Q: What does ML-r²SCAN+U give for Cd2CuCl6 (R3)?
A: The stiffness matrix element C12 is 21 GPa.

Task: estimate the ML-r²SCAN result for NaLa5AgSb (sodium lanthanum silver antimonide) (#111).
Answer: R(450 nm) 50.5 %

Task: estimate the ML-r²SCAN+rVV10 result for BaCaPtCu intermetallic (#160).
Answer: CIELAB lightness L* 70.7

Q: What does ML-r²SCAN+rVV10 give for Al1 Ca6 Ce2 P9 Th1 (#1) (300 K)?
A: The phonon thermal conductivity is 3.60 W/m-K.

Q: What does ML-r²SCAN+rVV10 give for Cd1 Si1 Te3 (#12)?
A: The vib. free energy (50 K) is 23.5 meV/atom.

Q: What does ML-r²SCAN give for FeB6Ir (Fm-3m)?
A: The E_coh (SOC) is 6.13 eV atom⁻¹.

Task: estimate the ML-r²SCAN+rVV10 result for I4/mcm Pt3Ge(211) on Im-3m W(110).
Answer: contact potential difference (CPD) 0.25 eV

Q: What does ML-r²SCAN+U give for O6 Pd1 Si2 Zn1 (#15)?
A: The vib. free energy (200 K) is 78.1 meV/atom.

Task: estimate the ML-r²SCAN result for Ca2Pt2Ge (calcium platinum germanide) (#43).
Answer: Poisson ratio 0.320

Task: estimate the ML-r²SCAN result for Zn2HfZrO6 (Fm-3m).
Answer: VB1–VB2 splitting 0.000 eV

Q: What does ML-r²SCAN give for HfZrRh (Fmmm)?
A: The root-mean-square Fermi velocity is 2.90 ×10⁵ m/s.

Task: estimate the ML-r²SCAN result for Y2CuP6 (yttrium copper phosphide) (#191).
Answer: stiffness matrix element C12 72 GPa